Neural-network predictions for materials that may not exist (not first-principles results):

Crystal  Space group  System  Theory  Barrier height for migration [eV]
AgBiO2  R-3m  Ag migration by the vacancy mechanism, charge: 1, path: the easiest  ML-r2SCAN on a learned potential's paths  0.6
tetragonal Fe₂Ca₃O₆  I4/mmm  migration of the Ca vacancy, ion charge: 2, path: the easiest  ML-HSE06 on a learned potential's paths  0.8
CaPdZnAl  R3m  Zn migration by the vacancy mechanism, path: the easiest  ML-r2SCAN on a learned potential's paths  1.0
cubic Pd₂Sc  Fd3̄m  migration of the Pd vacancy, path: the easiest  ML-r2SCAN on a learned potential's paths  0.8